Surrogate-model predictions

surrogate HSE06 run on cubic yttria (space group Ia-3), Al atom occupying an Y lattice site next to vanadium at an interstitial site (remark: shallow levels aren't counted) finished: acceptor ionization energy (0/-) = 4.96 eV
ML-estimated HSE06 run on wurtzite AlN, Fe interstitial paired with an extra, interstitial Li atom (remark: shallow levels aren't counted) finished: transition level below conduction band (+1/-1) = 0.34 eV
ML-estimated HSE06 run on 3C-SiC (space group F-43m), Te on Si's site next to interstitial Cr (remark: shallow levels aren't counted) finished: ε(+2/+1) above the valence band maximum = 2.05 eV
ML-HSE06 run on bulk 2H-WS2, Sn_W-Zn_W pair finished: charge-conserving binding energy for Sn_W(0) + Zn_W(0) → Sn_W–Zn_W(0) = 0.38 eV
surrogate HSE06 run on rutile SnO2, +1 state of Ga interstitial finished: migration energy = 0.52 eV
surrogate HSE06 run on Sc2O3 (space group Ia-3), interstitially diffusing Be in the +2 charge state, bixbyite finished: long-range migration barrier = 1.82 eV
ML-HSE06 run on 2H-MoS2 (space group P63/mmc), nearest-neighbour configuration of a single Sr atom replacing Mo and the Ga-on-Mo substitution finished: binding energy for Ga_Mo(0) + Sr_Mo(0) → Ga_Mo–Sr_Mo(0) = 1.29 eV
estimated r2SCAN run on HfO2 (space group Pca21), As hopping via vacancies, polar orthorhombic, on O's site, paired with a vacancy of O, charge +1 finished: energy barrier for diffusion (excluding formation) = 2 eV
ML-predicted HSE06 run on α-quartz SiO2, Nb at a site normally held by Si paired with one H atom in an interstitial position at nearest-neighbour distance (remark: shallow levels aren't counted) finished: -1/-2 level, VBM-referenced = 7.42 eV
ML-predicted HSE06 run on theta-Al2O3 (space group C2/m), N on O's site next to Sr on Al's site finished: energy gain upon N_O(+2) + Sr_Al(+1) → N_O–Sr_Al(+3) = 2.37 eV
ML-estimated HSE06 run on monoclinic ZrO2, extra, interstitial Fe atom paired with a Zr_i interstitial (remark: shallow levels aren't counted) finished: transition level above valence band (+5/+4) = 2.67 eV
ML-estimated HSE06 run on Hf0.5Zr0.5O2 in hafnia's polar orthorhombic form, with Hf and Zr in alternate (001) planes, complex of Cd in place of one Zr atom and Ta replacing a Zr atom finished: binding energy when E_F lies at the conduction band's bottom = -0.68 eV
ML-predicted HSE06 run on zircon-type ZrSiO4, Cl substituting for O next to the F-on-O substitution (remark: shallow levels aren't counted) finished: transition level above valence band (0/-2) = 5.99 eV
ML-predicted HSE06 run on hexagonal La2O3, complex of iron substituting for lanthanum and a Li_La substitution finished: charge-conserving binding energy for Fe_La(-3) + Li_La(-2) → Fe_La–Li_La(-5) = -0.4 eV
ML-r2SCAN run on Ga2O3 (space group C2/m), C_i, q = -2, β-phase finished: hopping barrier for long-range diffusion = 1.58 eV
ML-HSE06 run on wurtzite ZnO, nearest-neighbour pair of the Hf-on-Zn substitution and N at a site normally held by O (remark: shallow levels aren't counted) finished: transition level above valence band (+2/+1) = 0.09 eV
surrogate HSE06 run on fluorite CaF2, Ag in place of one Ca atom paired with a missing Ca atom finished: stabilization energy of the pair in Ag_Ca(0) + v_Ca(0) → Ag_Ca–v_Ca(0) = 0.81 eV
ML-estimated r2SCAN run on C, Ba substituting C and migrating via a C vacancy, q = -2, diamond-cubic finished: migration energy = 8.09 eV
ML-estimated HSE06 run on β-Si3N4, Mn-on-Si substitution in the first coordination shell of substitutional Al on the Si site finished: binding energy (positive if they attract) (Al_Si(-1) + Mn_Si(+1) → Al_Si–Mn_Si(0)) = 0.72 eV
ML-predicted HSE06 run on crystalline InGaZnO4, with Ga and Zn ordered in rows, Si at a site normally held by Ga immediately neighbouring the Zr_In substitutional defect finished: neutral-state association energy = -0.16 eV
ML-estimated HSE06 run on cubic ZnS, La on Zn's site next to a vacancy of S finished: pair binding energy for a Fermi level at the valence band's top = -0.34 eV
ML-predicted HSE06 run on wurtzite GaN, first-neighbour pair formed by Zn substituting for Ga and the Ti-on-Ga substitution finished: binding energy (positive if they attract) (between neutral defects) = 3.14 eV
estimated r2SCAN run on Si2N2O (space group Cmc21), Ru on interstitial sites carrying total charge +2, orthorhombic finished: migration barrier = 0.86 eV
ML-estimated HSE06 run on diamond cubic Si, lithium interstitial beside a P_Si substitution finished: binding energy (Fermi level at the conduction band's bottom) = -0.01 eV
ML-predicted HSE06 run on rutile TiO2 (space group P42/mnm), Lu on Ti's site next to Sc on Ti's site finished: E_B (neutral) = 0.44 eV
surrogate HSE06 run on bixbyite In2O3 (space group Ia-3), nearest-neighbor pair of interstitial Mn and substitutional N on the O sublattice finished: complex binding energy for total charge +3 = 1.21 eV
estimated HSE06 run on zinc-blende InP, Ge_In-Ti_In complex finished: binding energy (positive if they attract) (Ge_In(+1) + Ti_In(+1) → Ge_In–Ti_In(+2)) = -0.29 eV
ML-HSE06 run on zinc-blende AlAs, Ni on Al's site next to a vacancy of As finished: fixed-charge binding energy (q = -2) = 0.43 eV